# ML estimates for known or invented materials

With an ML model of the study of adsorption in HSE06 (starting from r2SCAN's structures), we obtain for the (13$\bar{3}$) surface of TiV$_2$Al$_4$ in Cm, no. 8 an E$_{ad}$ of S using HSE06 of -2.74 eV.